A fitted model's guesses for known or invented materials

ML-r2SCANh run on LiNb(SbO3)2 (space group P21) finished: ε_inf = 4.62
ML-r2SCAN meta-GGA run on RhPb contact to InP(001) finished: interfacial energy per unit area (γ_int) = 0.34 J m⁻²
ML-r2SCAN meta-GGA run on CaLaCrSnC4O12 (space group P1), (10-1) surface, from the bulk band edges finished: VBM depth below vacuum = 5.46 eV
ML-r2SCAN+rVV10 run on AgB8H8N3O3 (space group P-1) finished: me* = 2.75 m_e
ML-HSE06 hybrid DFT run on H6HgO6Sr2 (space group P-1) finished: ε_inf = 2.95
ML-r2SCAN+rVV10 run on O4V (space group C2/c) finished: predicted bandgap energy = 1.17 eV
ML-r2SCAN meta-GGA run on a-SiO2/a-HfO2 heterostructure with a ternary oxide interlayer of 75 cation% In and 25 cation% Po (remark: a learned potential made the glass; this method failed a lab check; the HfO2 is largely crystalline) finished: ΔVth = -0.438 V
ML-r2SCAN+rVV10 run on fluorite CaF2(110)/rhombohedral BaTiF6(01-12) stack (remark: this method failed a lab check) finished: work per unit area to separate the interface into two free surfaces = 0.65 J m⁻²